Surrogate-model predictions

4H-SiC in P63mc, first-neighbour pair formed by one Bi atom in place of a host C atom and one S atom in place of a host Si atom; ML-predicted HSE06; binding energy (positive if they attract) (Fermi level at mid-gap): 0.51 eV
ferroelectric orthorhombic HfO2, nearest-neighbor pair of the Hf vacancy and substitutional Y on the Hf sublattice; estimated HSE06; binding energy (positive if they attract) (Y_Hf(0) + v_Hf(0) → Y_Hf–v_Hf(0)): 0.88 eV